- NaIn26P26I (R3m): ML-HSEsol E_form -0.31 eV atom⁻¹
- Sr6V9FeB22 (P1): ML-DFT-r2SCAN bulk modulus B 133 GPa
- NaHf4ScTi4GaN11 (P3m1): ML-DFT-r2SCAN estimated band gap 0.00 eV
- O2 Sn1 (Pbcn), H_i: ML-r2SCAN with HSE06 band edges (remark: further charges may be stable) (0/+) CTL above the VBM 3.11 eV